{"formula": "(010) IrSeO surface", "sg": "#5", "xc": "ML-r2SCAN", "surface energy [J/m²]": 0.91}
{"formula": "non-crystalline Si0.9Sr0.1O1.34N0.38", "xc": "an ML model of a learned potential", "density [g/cm³]": 2.68}
{"formula": "C3H5N2CuO4S", "sg": "#14", "xc": "ML-r2SCAN+rVV10", "hole mass [m_e]": 9.2}
{"formula": "non-crystalline Al2O3-SiO2-SrO-TiO2 (25.8 mol% Al2O3, 20.1 mol% SrO and 12.6 mol% TiO2, balance SiO2)", "xc": "ML-HSE06", "remark": "a learned potential made the glass", "estimated gap with tail states [eV]": 4.79}
{"formula": "a-HfO2/In3Pt interface", "xc": "ML-r2SCAN", "remark": "a learned potential made the glass", "unrelaxed work of separation [J/m²]": 0.55}
{"formula": "Ba3SnS4", "sg": "#160", "xc": "ML-r2SCAN", "estimated band gap [eV]": 1.64}
{"formula": "(110) K10MgV3H21 surface", "sg": "#227", "xc": "ML-r2SCAN+rVV10", "surface energy [J/m²]": 0.46}
{"formula": "TaNbCo2Sn2", "sg": "#6", "xc": "ML-DD-r2SCANH with spin-orbit coupling", "estimated band gap [eV]": 1.13}
{"formula": "BeAl7As8", "sg": "#216", "xc": "ML-r2SCAN", "bulk modulus [GPa]": 74}
{"formula": "RbK2Zn2F7", "sg": "I4/mmm", "xc": "ML-r2SCAN", "mean electron mass [electron masses]": 0.53}
{"formula": "RbSCN", "sg": "#62", "xc": "ML-r2SCAN+rVV10", "hole mass [m_e]": 3.4}
{"formula": "LaY3Sc4S6", "sg": "#5", "xc": "ML-HSE06", "estimated band gap [eV]": 0.00}